{"formula": "AlGaAs (37.5% Al)/MgSSe (87.5% Se), (001) orientation, at the in-plane lattice constant of GaAs0.875P0.125", "xc": "ML-HSE06 + spin-orbit coupling", "remark": "this method failed a lab check", "electron barrier from the first layer into the second [eV]": -0.06}
{"formula": "InGaAs (75% In)/AlAs0.1875P0.0625Sb0.75, (001) orientation, at the in-plane lattice constant of GaSb", "xc": "ML-HSE06 + spin-orbit coupling", "remark": "this method failed a lab check", "electron barrier from the first layer into the second [eV]": 1.19}
{"formula": "SiGe (43.75% Ge)/germanium, (001) orientation, at the in-plane lattice constant of GaSb", "xc": "ML-HSE06 + spin-orbit coupling", "remark": "this method failed a lab check", "electron barrier from the first layer into the second [eV]": 0.12}
{"formula": "In0.1875Ga0.8125As0.5625P0.4375/GaAsP (18.75% P), (110) orientation, at the in-plane lattice constant of In0.25Al0.75P", "xc": "ML-HSE06 + spin-orbit coupling", "remark": "this method failed a lab check", "electron barrier from the first layer into the second [eV]": 0.06}
{"formula": "In0.4375Ga0.5625As0.9375Sb0.0625/AlAs0.3125P0.6875 on In0.5Al0.5P(001)", "xc": "ML-HSE06 + spin-orbit coupling", "remark": "this method failed a lab check", "electron barrier from the first layer into the second [eV]": 0.16}
{"formula": "InAlP (68.75% In)/GaAsP (81.25% P), (001) orientation, at the in-plane lattice constant of InAs0.4375P0.5625", "xc": "ML-HSE06 + spin-orbit coupling", "remark": "this method failed a lab check", "electron barrier from the first layer into the second [eV]": -0.39}
{"formula": "GaSb/In0.5625Ga0.4375As0.125P0.25Sb0.625 on CdTe(001)", "xc": "ML-HSE06 + spin-orbit coupling", "remark": "this method failed a lab check", "electron barrier from the first layer into the second [eV]": -0.28}
{"formula": "In0.25Ga0.75As0.3125Sb0.6875/In0.1875Al0.1875Ga0.625As0.125Sb0.875, (110) orientation, at the in-plane lattice constant of In0.25Al0.75Sb", "xc": "ML-HSE06 + spin-orbit coupling", "remark": "this method failed a lab check", "electron barrier from the first layer into the second [eV]": 0.41}
{"formula": "InAsP (87.5% P)/AlAsSb (62.5% Sb), (001) orientation, at the in-plane lattice constant of InP", "xc": "ML-HSE06 + spin-orbit coupling", "remark": "this method failed a lab check", "electron barrier from the first layer into the second [eV]": 0.68}
{"formula": "ZnCdSe (62.5% Zn)/Zn0.6875Cd0.1875Mg0.125Se, (001) orientation, at the in-plane lattice constant of InP", "xc": "ML-HSE06 + spin-orbit coupling", "remark": "this method failed a lab check", "electron barrier from the first layer into the second [eV]": 0.20}
{"formula": "indium phosphide/AlGaAs (6.25% Al), (110) orientation, at the in-plane lattice constant of GaAs", "xc": "ML-HSE06 + spin-orbit coupling", "remark": "this method failed a lab check", "electron barrier from the first layer into the second [eV]": 0.15}
{"formula": "In0.9375Al0.0625As0.5P0.5/zinc telluride, (001) orientation, at the in-plane lattice constant of In0.625Al0.375As", "xc": "ML-HSE06 + spin-orbit coupling", "remark": "this method failed a lab check", "electron barrier from the first layer into the second [eV]": 1.25}
{"formula": "In0.125Ga0.875As/In0.3125Al0.375Ga0.3125As0.8125P0.1875 on InP(001)", "xc": "ML-HSE06 + spin-orbit coupling", "remark": "this method failed a lab check", "electron barrier from the first layer into the second [eV]": 0.39}
{"formula": "GeSn (12.5% Sn)/Si0.09375Ge0.78125Sn0.125, (110) orientation, at the in-plane lattice constant of Ge0.9Sn0.1", "xc": "ML-HSE06 + spin-orbit coupling", "remark": "this method failed a lab check", "electron barrier from the first layer into the second [eV]": 0.11}
{"formula": "Si0.5625Ge0.4375/Al0.5Ga0.5As0.6875P0.3125 on Si(001)", "xc": "ML-HSE06 + spin-orbit coupling", "remark": "this method failed a lab check", "electron barrier from the first layer into the second [eV]": 0.16}
{"formula": "In0.25Ga0.75Sb/In0.75Al0.25As0.5P0.5 on In0.25Al0.75Sb(110)", "xc": "ML-HSE06 + spin-orbit coupling", "remark": "this method failed a lab check", "electron barrier from the first layer into the second [eV]": -0.47}